# Machine-learning estimates for known or invented materials (not simulated directly)

Within ML-r2SCAN+rVV10, DyH₂ (111) (Fm-3m) on ScPt₃ (100) (Pm-3m) (remark: this method failed a lab check) is found to have a work of separation of 3.42 J/m².